These calculated values have been blurred a little, so none is exact

According to approximate HSE06, W on Hf's site next to a vacancy of O in HfZrO4 in Pc (an ordered alloy) has a thermodynamic charge transition level (0/-2) from the valence band of 4.34 eV.
At the approximate HSE06 level, C on O's site next to Mg on Ga's site in β-Ga2O3 shows an energy lowering upon pairing, C_O(+3) + Mg_Ga(-1) → C_O–Mg_Ga(+2) of 1.21 eV.
According to approximate HSE06, the F_O-Zn_In complex in bixbyite In2O3 in Ia-3 has a charge-conserving binding energy for F_O(+1) + Zn_In(-1) → F_O–Zn_In(0) of 0.94 eV.
At the approximate r2SCAN level, interstitial N atoms in the +1 charge state in BAs (zinc-blende) shows a hopping barrier for long-range diffusion (in all three dimensions) of 1.79 eV.
At the approximate HSE06 level, a nearest-neighbor pair of a hydrogen interstitial and a gallium atom occupying a silicon site in α-quartz SiO2 shows a ε(+1/0) referenced to the valence band edge of 0.03 eV.
According to approximate r2SCAN, migration of interstitial gold in Y2O3 in Ia-3 (bixbyite, charge +1) has a diffusion barrier (in all three dimensions) of 0.71 eV.
At the approximate HSE06 level, La substituting for Zr beside Hf at a Zr site in monoclinic ZrO2 in P21/c shows a binding energy for Hf_Zr(0) + La_Zr(0) → Hf_Zr–La_Zr(0) of -0.08 eV.
According to approximate HSE06, the V_C-H_i pair in 3C-SiC has a pair binding energy for a Fermi level at mid-gap of 1.16 eV.
At the approximate HSE06 level, the V_O-V_O complex in rhombohedral perovskite LaAlO3 shows an association energy for v_O(0) + v_O(0) → v_O–v_O(0) of 0.03 eV.
At the approximate HSE06 level, an extra H atom between lattice sites and the In vacancy on neighbouring sites in crystalline InGaZnO4, with Ga and Zn ordered in rows (remark: v_In–H_i(+2) can rearrange into a lower defect; the host may rearrange around v_In–H_i(+2); the host may rearrange around v_In(0)) shows a binding energy of the pair in charge state +2 of 1.83 eV.
According to approximate HSE06, interstitial gallium beside arsenic replacing a nitrogen atom in α-GaN has a complex binding energy for total charge +1 of 0.53 eV.
According to approximate HSE06, Nb in place of one Ti atom paired with a vacant Ti site in rutile (TiO2) (remark: sensitive to the host's soft mode) has a binding energy (positive if they attract) (Fermi level at the host's own trapped electron's level) of 0.09 eV.
At the approximate HSE06 level, one Mn atom in an interstitial position as a nearest neighbour of B substituting for Si in Si-I shows a +1/0 thermodynamic level below the CBM of 0.26 eV.
At the approximate HSE06 level, B at a site normally held by Be with a single B atom replacing Be as its nearest neighbour in wurtzite BeO shows an energy released by the reaction B_Be(+1) + B_Be(+1) → B_Be–B_Be(+2) of -0.77 eV.
At the approximate r2SCAN level, Co on interstitial sites carrying total charge 0 in MgO (rock-salt, unpaired electrons: 1) shows a long-range migration barrier (in all three dimensions) of 0.12 eV.
At the approximate HSE06 level, a vacant Sb site beside the Ga vacancy in cubic GaSb (remark: v_Sb can rearrange into a lower defect) shows a binding energy when E_F lies at mid-gap of 1.65 eV.
According to approximate HSE06, the N-on-O substitution immediately neighbouring the V_O defect in o-HfO2 in Pca21 (remark: a level of N_O–v_O may be missing) has a -1/-3 ionization level above the VBM of 5.42 eV.
At the approximate HSE06 level, an empty Ge lattice site and S occupying one Ge site side by side in germanium shows a E_C − ε(-1/-2) of 0.9 eV.
At the approximate HSE06 level, the nearest-neighbour configuration of Si occupying one Ga site and the Si_Ga substitutional defect in zinc-blende GaP shows a defect-pair binding energy for Si_Ga(+1) + Si_Ga(+1) → Si_Ga–Si_Ga(+2) of -0.56 eV.
According to approximate HSE06, one Y atom in place of a host Al atom with the Cl_O substitutional defect as its nearest neighbour in sapphire (Al2O3) has a binding energy (Fermi level at mid-gap) of 0.52 eV.
At the approximate r2SCAN level, Y-site Ti with an adjacent Y vacancy carrying total charge -2 in rhombohedral YOF (remark: In r2SCAN the search met a form with two or more host atoms on other elements' sites, 2.3 eV under the path's top; The lowest form's or the saddle's largest moves, in the smaller cell and then in HSE06, add up to over 0.8 Å, so HSE06's value is less sure) shows a migration energy (within the (0 0 1) plane) of 3.46 eV.
At the approximate HSE06 level, the nearest-neighbour pair of Sn occupying one Zn site and Al substituting for Zn in wurtzite ZnO shows a binding energy for E_F pinned at mid-gap of -0.83 eV.
At the approximate HSE06 level, a complex of Nb at a W site and interstitial H in bulk 2H-WS2 shows a fixed-charge binding energy (q = 0) of 0.79 eV.
According to approximate HSE06, P on Si's site next to a vacancy of Si in zircon-type ZrSiO4 (remark: P_Si–v_Si can rearrange into a lower defect; v_Si(0) can rearrange into a lower defect; the host may rearrange around v_Si(0); v_Si can rearrange into a lower defect) has a binding energy (positive if they attract) (between neutral defects) of 4.07 eV.